Values estimated by a neural network for materials that may not exist

Q: What does ML-r2SCAN+rVV10 give for R-3m PtTe(0001) on R-3m BaNiF6(10-10)?
A: The shortest nearest-neighbour distance across the interface is 2.76 angstrom.

Q: What does ML-r2SCAN+rVV10 give for Ta2O5(100)/SnO2(100)?
A: The shortest nearest-neighbour distance across the interface is 2.03 angstrom.

Task: estimate the ML-r2SCAN+rVV10 result for RbIO3(11-20)/LaH2(111).
Answer: shortest nearest-neighbour distance across the interface 2.24 angstrom

Q: What does ML-r2SCAN+rVV10 give for TaO2(100)/TlInSe2(110)?
A: The shortest nearest-neighbour distance across the interface is 2.73 angstrom.

Q: What does ML-r2SCAN+rVV10 give for Pnna GeAsSe(001) on Fm-3m TaN(100)?
A: The shortest nearest-neighbour distance across the interface is 2.68 angstrom.

Q: What does ML-r2SCAN+rVV10 give for ZrC(100)/Sr3Ti2O7(001)?
A: The shortest nearest-neighbour distance across the interface is 2.25 angstrom.

Q: What does ML-r2SCAN+rVV10 give for Ac(110)/hexagonal BN(0001)?
A: The shortest nearest-neighbour distance across the interface is 3.23 angstrom.

Q: What does ML-r2SCAN+rVV10 give for AlB2-type YSi2(11-20)/AlN(10-10)?
A: The shortest nearest-neighbour distance across the interface is 1.85 angstrom.

Task: estimate the ML-r2SCAN+rVV10 result for RuAl(110)/ScAlO3(001).
Answer: shortest nearest-neighbour distance across the interface 1.90 angstrom

Q: What does ML-r2SCAN+rVV10 give for orthorhombic BaTiO3(100)/BaTe3(001)?
A: The shortest nearest-neighbour distance across the interface is 2.95 angstrom.

Task: estimate the ML-r2SCAN+rVV10 result for CoF2(100)/Pb2ZrTiO6(110) [perovskite (100)].
Answer: shortest nearest-neighbour distance across the interface 1.96 angstrom

Q: What does ML-r2SCAN+rVV10 give for Cu(100)/TiGa3(112)?
A: The shortest nearest-neighbour distance across the interface is 2.41 angstrom.